Machine-learning estimates, not calculations

formula & functional & remark & work of separation [J/m²] \\
\hline
cubic Ge(100) on a tetragonal KGa3(112) substrate & surrogate r²SCAN+rVV10 & - & 1.6 \\
hexagonal Zr2InN(0001) on a cubic SrPd2(110) substrate & surrogate r²SCAN+rVV10 & - & 3.4 \\
hexagonal Ti5Si3(10-10) on a monoclinic ScNbO4(110) substrate & surrogate r²SCAN+rVV10 & this method failed a lab check: work of separation & 3 \\
cubic SrMg(100) on a hexagonal MoP(10-11) substrate & surrogate r²SCAN+rVV10 & - & 2.6 \\
hexagonal Pt2Ge(11-21) on a monoclinic TaSb2(001) substrate & surrogate r²SCAN+rVV10 & - & 3.2 \\
cubic Ca(100) on a cubic Mo(110) substrate & surrogate r²SCAN+rVV10 & - & 2.1 \\
orthorhombic FeAs2(010) on an orthorhombic InGaN2(010) [wurtzite (10-10)] substrate & surrogate r²SCAN+rVV10 & - & 1.1 \\
Pbam Y4C5(100) on C2/m MnPS3(001) & surrogate r²SCAN+rVV10 & this method failed a lab check: work of separation & 1.2 \\